These calculated values have been blurred a little, so none is exact.

Within the approximate r²SCAN (VASP, on a learned potential's structure, cutoff ev: 450, mesh ang: 32, semicore: True) approximation, the E_seg per defect for the Mo Σ3(112) grain boundary with O substituted at the loose site (2× supercell) takes the value -0.3 eV.
For W Σ3(110) twist GB with O_i at site 1, we find the approximate r²SCAN (Ansatz, on a learned potential's structure, mesh ang: 32) E_seg per defect to be about -1.30 eV.
Approximate r2SCAN | a Σ27(552) CSL boundary in molybdenum with an interstitial S atom in void 1 | E_seg per defect | -2.9 eV
Q: What is the approximate LDA (VASP, on a learned potential's structure, grain ang: 14, relaxed ang: 3) E_seg per defect for a (10-14) grain boundary in Ru, second form, with O in hole 2? A: -2.3 eV.
Based on approximate r2SCAN, the E_seg per defect for the Ru(11-23) GB with B_i at site 1 is estimated at -1.9 eV.
